Machine-learning estimates, not calculations

surrogate HSE06 predicts that a substitutional arsenic impurity at the boron site adjacent to a boron antisite on the nitrogen site in c-boron nitride has a binding energy Eb (isolated defects minus complex) for (As_{B}–B_{N})⁰ from As_{B}⁺ + B_{N}⁻ of 4.63 eV.
ML-HSE06 predicts that Li on Hf's site next to Mg on Hf's site in HfO2 (Pca21) has a binding energy Eb (isolated defects minus complex) for n-type limit, EF = Ec of -0.82 eV.
estimated HSE06 predicts that a substitutional aluminum impurity at the gallium site adjacent to the indium vacancy in CuAu-I ordered In₀.₅Ga₀.₅As (P-4m2, no. 115) (ordered alloy phase) (remark: shallow levels aren't counted) has a (0/−) acceptor level above the valence band of 0.13 eV.
ML-estimated r2SCAN predicts that silver interstitial migration in zinc(II) selenide (ZnSe) (charge state +2) has a migration barrier of 0.35 eV.